ML estimates for possibly hypothetical materials (not simulated directly):

NiCrPd in #63 by ML-r2SCAN => resistivity times mean free path 14.1 ×10⁻¹⁶ Ω m²
Ca3V3Ni10Ge3 in R-3m by ML-r2SCAN => resistivity times mean free path 23.2 ×10⁻¹⁶ Ω m²